- RhMg$_{31}$Sb$_{8}$As$_{24}$ (R3m): ML-r2SCAN+rVV10 shear elastic modulus 23.3 GPa